Approximate values: calculated results with some random noise added.

For reference, the approximate r2SCAN Ea for diffusion for Re migration by the vacancy mechanism in Au (Fm-3m, fcc, on Au's site, paired with a vacancy of Au) is 1.67 eV.
For the Ea for diffusion for the Mn–vacancy pair moving on the Ir sublattice in fcc iridium, the approximate r2SCAN value is about 4.2 eV.
For Mg migration by the vacancy mechanism in Ir (Fm-3m, fcc, on Ir's site, paired with a vacancy of Ir), approximate r2SCAN gives the Ea for diffusion as 4.04 eV.
The table lists the approximate r2SCAN Ea for diffusion for the Pd–vacancy pair moving on the Co sublattice in hcp cobalt as 2.37 eV.
At the approximate r2SCAN level, the Ea for diffusion for Mo migration by the vacancy mechanism in Au (Fm-3m, fcc, on Au's site, paired with a vacancy of Au) is 1.2 eV.
We consider the Au–vacancy pair moving on the Al sublattice in fcc aluminum, for which the approximate r2SCAN Ea for diffusion is about 1.99 eV.
For the Ga–vacancy pair moving on the Au sublattice in fcc gold, the Ea for diffusion expected from approximate r2SCAN is about 0.30 eV.
Note on the Si–vacancy pair moving on the Au sublattice in fcc gold: Ea for diffusion with approximate r2SCAN is 0.03 eV.
